Estimated by a model fitted to DFT

ML-r²SCAN+rVV10 gives a SrSn (001)/PmPo (100) stack a work of separation of 0.87 J/m².